Estimated by a model fitted to DFT

ML-estimated r2SCAN+rVV10 gives an α-MoB(001)/cubic RuAl(110) junction a work of separation W_sep of 4.9 J m-2.
ML-estimated r2SCAN+rVV10 predicts that a TaN(10-10) (P-6m2)/zinc-blende AlSb(111)B junction (remark: this method failed a lab check: work of separation) has a work of separation W_sep of 0.9 J m-2.
ML-estimated r2SCAN+rVV10 predicts that Sb(0001) deposited on sinoite-structured Si2N2O(110) (remark: this method failed its lab check) has a work of separation W_sep of 0.6 J m-2.
ML-estimated r2SCAN+rVV10 gives a cubic HfRu(110)/cubic YbHg(111) junction a work of separation W_sep of 2.6 J m-2.